These calculated values have been blurred a little, so none is exact

{"formula": "HfO2", "sg": "P21/c", "case": "Mn migration by the interstitial mechanism, monoclinic, charge +2, unpaired electrons: 3", "xc": "approximate r²SCAN", "remark": "If the spin changes on the way, to 5 unpaired electrons, the barrier in r2SCAN could be as low as 2.97 eV; If the spin changes on the way, to 5 unpaired electrons, the barrier in HSE06 could be as low as 2.69 eV", "migration barrier height along [1 0 1] [eV]": 3.43}